Estimates from a network trained on simulations for possibly hypothetical materials (not first-principles results)

Within ML-r2SCAN+rVV10, C9H7FeO4 [P-1, No. 2] is found to have a bulk modulus B of 17.6 GPa.

Within ML-r2SCAN+D4, CuPdSbS3 [P2_12_12_1, No. 19] is found to have a bulk modulus B of 55 GPa.

Pd5Pt4Si4 [I4/m, No. 87] was studied in ML-r2SCAN, where its bulk modulus B equals 198 GPa.

Within ML-r2SCAN, IGe [Cmcm, No. 63] is found to have a bulk modulus B of 14.6 GPa.

Within ML-r2SCAN, Ge2B3Mo6C5 [Cmcm] is found to have a bulk modulus B of 278 GPa.

Within ML-r2SCAN+rVV10, FBr [P6_3/mmc, No. 194] is found to have a bulk modulus B of 18.4 GPa.

Within ML-r2SCAN, LiZn2BO4 [Pnma] is found to have a bulk modulus B of 123 GPa.

Sr3N2 [C2/m] was studied in ML-r2SCAN+rVV10, where its bulk modulus B equals 52 GPa.

Within ML-r2SCAN, CuSiRhPt [I-4m2, No. 119] is found to have a bulk modulus B of 228 GPa.

Nb5MoB12 [P6/mmm] was studied in ML-r2SCAN, where its bulk modulus B equals 297 GPa.

Within ML-r2SCAN, Sr2NiGa5Si [Pmmm, No. 47] is found to have a bulk modulus B of 63 GPa.

Within ML-r2SCAN, ordered Cs2TiTe1.5Se1.5 [Cmcm, No. 63] is found to have a bulk modulus B of 15.7 GPa.

ZrLa2Se2 [P4/mbm, No. 127] was studied in ML-r2SCAN+rVV10, where its bulk modulus B equals 80 GPa.

LiPrW2O8 [P-1] was studied in ML-r2SCAN, where its bulk modulus B equals 81 GPa.

Within ML-r2SCAN, Bi2BaS3 [P-3m1] is found to have a bulk modulus B of 45.1 GPa.

Within ML-r2SCAN, Zr4SiC3 [Cmcm, No. 63] is found to have a bulk modulus B of 192 GPa.